formula  symmetry  method  remark  result
F-43m NdPdBi(110) on Fd-3m Ge(110)  -  ML-r2SCAN+rVV10 with HSE06 band edges  4f levels left out  valence offset (film less substrate) 0.10 eV
Hf4ZnGa3  Imm2  ML-DFT-r2SCAN  -  estimated band gap 0.00 eV
Ta4GeC2Sb  P-6m2  ML-DFT-r2SCAN  -  shear modulus 91 GPa
Im-3m Cr(100) on P-4m2 AlGaAs2(100) [zincblende (110)]  -  ML-r2SCAN+rVV10 with HSE06 band edges  this method failed a lab check  electron barrier 0.86 eV